README: all listed values are machine-learned estimates of what the stated method would give and should not be cited as calculations or measurements. Some random noise has been added.

The value we adopt for the estimated HSE06 binding energy (positive if they attract) (between neutral defects) of an interstitial Zr atom complexed with an interstitial Li atom in tetragonal SrTiO3 (I4/mcm) is 0.15 eV.
The value we adopt for the estimated HSE06 E_b (neutral pair from neutral constituents, isolated defects minus complex) of C on Sn's site next to interstitial Au in alpha-SnO (P4/nmm) is about 1.3 eV.
In the case of the F_P–Ni_i center in zinc-blende gallium phosphide (F-43m, No. 216), the pair binding energy (isolated defects minus complex) for neutral defects from estimated HSE06 is about 1.32 eV.
The binding energy (positive if they attract) (between neutral defects) that estimated HSE06 assigns to Bi on N's site next to P on Al's site in wurtzite AlN (P63mc) is about 1.1 eV.
Estimated pairing energy (positive means attraction) for neutral defects for a missing O atom next to Ga at the La position (V(O)–Ga(La)) in rhombohedral lanthanum aluminium oxide (No. 167) (estimated HSE06): about 1.3 eV.
Within estimated HSE06, the binding energy (positive if they attract) (between neutral defects) for the Ru_Si-Va_O complex in sinoite (Si2N2O) comes to 3.6 eV.
Result for Zn on Ga's site next to interstitial Li in zinc-blende GaAs (F-43m), estimated HSE06 level, binding energy (positive if they attract) (between neutral defects): 1.7 eV.
When the Si(O)–Agᵢ center in InGaZnO₄ (P2/m, alloy in an ordered configuration) is treated with estimated HSE06, the pair binding energy (energy released on pairing) for neutral defects is 2.6 eV.
